# A fitted model's guesses for real and hypothetical materials

compound, space group, functional, result
disilver dimolybdate, C2/m, ML-r2SCAN shifted to the HSE06 gap, refractive index at 589 nm 2.32
orthorhombic RuP₂ (101)/cubic ZnS (110) interface, -, ML-r2SCAN+rVV10, interface dipole 0.06 eV
TiMnRuIr, F-43m, ML-r2SCAN, mean sound speed 3.37 km/s
Ba₅Sr₃In₃Pd₆Au₃, Imma, ML-r2SCAN, unscreened plasma energy of free electrons 2.53 eV